Output of a DFT surrogate (not simulated directly)

LuBi2O4Cl in P4/mmm, #123
functional: ML-hybrid DFT (HSE06)
electronic permittivity: 4.87

Cu8Sn in I4/mmm, #139
functional: ML-DFT (r2SCAN)
plasma frequency: 7.57 eV